Estimates only: a machine-learned model predicted what each named method would give, and no value below is a calculation or measurement. Some random noise has been added.

Note that the estimated r2SCAN solute segregation energy (energy with the dopant at its preferred interface site less that with it in the semiconductor) for the vanadium interstitial at the Si(001) face beneath a layer of amorphous SnO2 (remark: an idealized interface; a learned potential made the glass) is -2.4 eV.
In the estimated r2SCAN description of Zn on the Si sublattice at the PtIn2/Si(111) interface (remark: an idealized interface), the interfacial dopant segregation energy is about -2.1 eV.
Method: estimated r2SCAN; property: interface segregation energy; structure: an extra F atom between lattice sites placed at the TiSi2-on-Ge(001) interface (remark: an idealized interface); value: -1.60 eV.
With estimated r2SCAN, the segregation energy (dopant energy at the best interface site minus that inside the semiconductor) for one vanadium atom in an interstitial position at the plane of contact between NbGe2 (CrSi2 type) and Si(111) (remark: an idealized interface) is -2.48 eV.
Note that the estimated r2SCAN interfacial dopant segregation energy for the Li interstitial placed at the BaGe (relaxed from COD 2311050)-on-Si(001) interface (remark: an idealized interface) is -0.33 eV.
The estimated r2SCAN number for the segregation energy per dopant atom of TaPd2 (relaxed from COD 1523675) on Ge(110) with a single C interstitial at the interface (remark: an idealized interface) is -1.8 eV.
For the segregation energy (best interface site versus semiconductor bulk, negative values favour pile-up) of the F interstitial at the interface that Si(001) forms with NiGa (remark: an idealized interface), estimated r2SCAN yields -1.4 eV.
The estimated r2SCAN bulk-to-interface segregation energy for B substituting for Si placed at the WC-on-Si(001) interface (remark: an idealized interface) is -0.99 eV.
